Machine-learning estimates, not calculations

[estimated HSE06] hexagonal La2O3 (P-3m1), Be_La substitution paired with Cd substituting for La (remark: shallow levels aren't counted): ε(0/-2) − E_V = 1.29 eV
[estimated HSE06] rhombohedral perovskite LaAlO3, Ge on La's site next to Si on La's site (remark: shallow levels aren't counted): transition level above valence band (+2/0) = 3.4 eV
[ML-HSE06] 4H-SiC, Si_C substitution beside substitutional Mg on the C sublattice (remark: shallow levels aren't counted): ε(-1/-2) referenced to the valence band edge = 2.32 eV
[ML-HSE06] wurtzite GaN, empty Ga lattice site with substitutional Li on the Ga site as its nearest neighbour: E_B (neutral) = 1.85 eV
[surrogate HSE06] wurtzite ZnO, one Hf atom in place of a host Zn atom immediately neighbouring Cu at a site normally held by Zn: binding energy for E_F pinned at the conduction band's bottom = 0.81 eV
[ML-predicted HSE06] litharge-type SnO, Fe_int in the +1 charge state: long-range migration barrier = 0.52 eV
[ML-estimated HSE06] bixbyite In2O3, Mg_In-Sb_In pair: binding energy for Mg_In(-1) + Sb_In(+2) → Mg_In–Sb_In(+1) = 0.85 eV
[ML-estimated HSE06] monoclinic ZrO2, Y-on-Zr substitution next to substitutional B on the Zr site: binding energy (positive if they attract) (B_Zr(+1) + Y_Zr(-1) → B_Zr–Y_Zr(0)) = 1.37 eV
[ML-estimated HSE06] cubic diamond (C), O on C's site next to interstitial C: charge-conserving binding energy for O_C(0) + C_i(0) → O_C–C_i(0) = 5.34 eV
[surrogate HSE06] zinc-blende GaAs, complex of Ag replacing a Ga atom and Si substituting for Ga: binding energy associated with Ag_Ga(-2) + Si_Ga(+1) → Ag_Ga–Si_Ga(-1) = 0.63 eV
[estimated HSE06] HfZrO4 (Pc), complex of substitutional Mg on the Hf sublattice and S at an O site, an ordered alloy: binding energy (positive if they attract) (Fermi level at the conduction band's bottom) = 0.46 eV
[ML-estimated HSE06] zinc-blende AlAs (F-43m), nearest-neighbor pair of a Cr interstitial and Be replacing an Al atom (remark: shallow levels aren't counted): energy of the +1/0 transition above the valence band top = 0.8 eV
[ML-predicted HSE06] α-Al2O3 (R-3c), substitutional Li on the Al site in the first coordination shell of substitutional Li on the Al site (remark: shallow levels aren't counted): ε(-3/-4) referenced to the valence band edge = 3.07 eV
[ML-predicted HSE06] diamond-cubic Ge, Zn on Ge's site next to interstitial Be: energy gain upon Zn_Ge(-2) + Be_i(+2) → Zn_Ge–Be_i(0) = 1.58 eV
[ML-predicted HSE06] diamond cubic Si, one K atom in an interstitial position in the first coordination shell of a single S atom replacing Si: binding energy when E_F lies at the conduction band's bottom = 0.8 eV
[ML-estimated r2SCAN] wurtzite BeO, interstitial Hf carrying total charge +4: migration enthalpy = 2.6 eV